Rough figures, taken from calculations and perturbed at random

* α-quartz GeO2 [P3121], Al on Ge's site next to Si on Ge's site: approximate HSE06 (+/0) level relative to the valence band maximum 0.02 eV
* cubic Sc2O3 [Ia-3], vacancy of O next to a vacancy of Sc: approximate HSE06 binding energy E_b for neutral pair from neutral constituents (> 0 is attractive) 5.79 eV
* monoclinic HfO2 [P21/c], Ca on Hf's site next to Sn on Hf's site: approximate HSE06 (remark: the host may rearrange around Ca_Hf–Sn_Hf(0); the host may rearrange around Ca_Hf(0)) binding energy E_b for neutral pair from neutral constituents (> 0 is attractive) 0.95 eV
* zinc blende indium phosphide, indium-vacancy-assisted migration of indium-site scandium, q=-3: approximate r²SCAN three-dimensional migration energy 1.16 eV
* wurtzite gallium nitride [P6_3mc, hexagonal], lithium replacing gallium paired with a hydrogen interstitial (Li(Ga)–H(i)): approximate HSE06 (0/-) level relative to the valence band maximum 0.24 eV
* cubic Y2O3 [Ia-3], Si on Y's site next to Si on Y's site: approximate HSE06 (remark: the host may rearrange around Si_Y–Si_Y(+4)) (4+/3+) level's depth below the conduction band minimum 5.35 eV
* alpha-quartz SiO2 [P3221], Mg on Si's site: approximate HSE06 (-/2-) level relative to the valence band maximum 3.02 eV
* tetragonal STO [I4/mcm, tetragonal], iron replacing titanium paired with an oxygen vacancy (Fe(Ti)–V(O)): approximate HSE06 (remark: sensitive to the host's soft mode; the perfect host can distort, which the reference lacks) (2+/+) level relative to the valence band maximum 0.64 eV